Estimates from a network trained on simulations for real and hypothetical materials

ML-r²SCAN gives VPd3Rh6Au2 [P4/mmm] a plasma energy ħω_p of 4.99 eV.

ML-r²SCAN predicts that CaYMg [C2/m] has a plasma energy ħω_p of 2.49 eV.